At the ML-r²SCAN level, Sn₃Pb on HfO₂ (remark: a learned potential made the glass; this method failed a lab check) shows a Φ_m,eff of 4.22 eV.
At the ML-r²SCAN level, crystalline MoZrN₂ on Al₂O₃ (remark: a learned potential made the glass; this method failed a lab check) shows a Φ_m,eff of 3.31 eV.